Rough figures, taken from calculations and perturbed at random

Q: What does approximate HSE06 give for Be on Ga's site next to Si on Ga's site in wurtzite GaN [P63mc]?
A: The binding energy of the complex formed via Be_Ga(-1) + Si_Ga(+1) → Be_Ga–Si_Ga(0) is 1.25 eV.

Q: What does approximate HSE06 give for In on Hf's site next to In on Hf's site in m-HfO2?
A: The reaction energy gain for In_Hf(-1) + In_Hf(-1) → In_Hf–In_Hf(-2) is -0.03 eV.